Estimates, from a fitted model

# ML-estimated c lattice parameter [Å]; ML-estimated formation enthalpy [eV per atom]; ML-estimated bulk modulus [GPa]
hexagonal CaCu₀.₆₅AsAu₀.₃₅ (P6₃/mmc): 9.30 -0.8 64
trigonal Pr₄Mn₂P₅ (P-3m1): 11.15 -1.4 80
tetragonal K₅NaMo₄Cl₂O₁₂ (P4/mnc): 8.36 -2.1 28.7
hexagonal SmScGa (P-62m): 6.11 -0.56 63
trigonal LiCa₃Ag₂O₇F₃ (P3₂): 10.56 -2.0 65
hexagonal In₃CoNiTe₇ (P6₃): 9.52 -0.33 33.7
hexagonal LaMg₃P₃ (P6₃/mmc): 16.08 -1.1 59
HgMnGa (P63/mmc): 5.09 -0.12 64
tetragonal BaHf₂Bi₂O (P4/mmm): 12.36 -1.5 68
PdH12C4O2Cl4 (P43212): 8.93 -0.47 10.9
Ba6Na2Mn2Ru2S17 (P63/mmc): 12.80 -1.4 42.9
tetragonal NdNiAsO (P4/nmm): 8.34 -1.9 102
hexagonal Pr₃MnSi₅ (P6₃/mcm): 6.82 -0.74 92
trigonal Ca₃Sr₂Ta₄O₁₅ (P-3m1): 13.81 -3.3 124
tetragonal Fe₂.₆₆Co₁.₅B₂Rh₃.₅ (P4/mbm): 3.946 -0.27 225
hexagonal BaAs (P6₃/mmc): 7.00 -1.2 35.5